Estimated by a model fitted to DFT

| Compound | Space group | System | Functional | Remark | Result |
|---|---|---|---|---|---|
| Hf0.5Zr0.5O2 in hafnia's polar orthorhombic form, with Hf and Zr in alternate (001) planes | - | substitutional Li on the Zr sublattice beside a B_Zr substitution | ML-predicted HSE06 | - | binding energy associated with B_Zr(-1) + Li_Zr(-3) → B_Zr–Li_Zr(-4) 0.17 eV |
| ZrSiO4 | I41/amd | Fe_Zr substitutional defect as a nearest neighbour of Al substituting for Si | surrogate HSE06 | - | stabilization energy of the pair in Al_Si(-1) + Fe_Zr(-1) → Al_Si–Fe_Zr(-2) -0.21 eV |
| monoclinic HfO2 | P21/c | Re on the Hf sublattice paired with an interstitial Li atom at nearest-neighbour distance | ML-predicted HSE06 | shallow levels aren't counted | ε(+3/+2) referenced to the valence band edge 2.38 eV |
| fluorite-type NiSi2 | - | In_Si + V_Si complex | ML-r2SCAN | - | energy barrier for diffusion (excluding formation) 2.18 eV |
| 4H-SiC | P63mc | nearest-neighbor pair of a vacancy on the Si site and a Pd atom occupying a Si site | ML-HSE06 | shallow levels aren't counted | 0/-1 level relative to the VBM 1.22 eV |
| cubic Sc2O3 | Ia-3 | Ti substituting for Sc next to interstitial Cr | ML-estimated HSE06 | shallow levels aren't counted | ε(-1/-2) above the valence band maximum 5.69 eV |
| La2O3 | - | Ta_int in the +5 charge state, hexagonal | ML-HSE06 | - | migration barrier 1.88 eV |
| C | Fd-3m | tin at a carbon site beside silicon in place of one carbon atom | ML-estimated HSE06 | - | binding energy of the complex formed via Si_C(0) + Sn_C(0) + h⁺ → Si_C–Sn_C(+1) -2 eV |
| wurtzite GaN | - | Be atom occupying a Ga site next to La at a Ga site | estimated HSE06 | shallow levels aren't counted | transition level below conduction band (0/-1) 2.29 eV |
| hafnon, HfSiO4 | - | +2 state of Ge interstitial | estimated r2SCAN | - | diffusion barrier 0.78 eV |
| molybdenite (MoS2) | P63/mmc | complex of a vacant Mo site and interstitial S | surrogate HSE06 | - | neutral-state association energy 3.19 eV |
| zinc-blende AlAs | - | -2 state of Si_Al bound to a nearest-neighbour Al vacancy | ML-estimated r2SCAN | - | activation energy for migration 2.31 eV |